Machine-learning estimates, not calculations

[surrogate r²SCAN+rVV10] TiSi₂(010) (Cmcm) on cubic Cs₂ZrCl₆(110) (remark: this method failed a lab check: work of separation): work of separation = 0.48 J m-2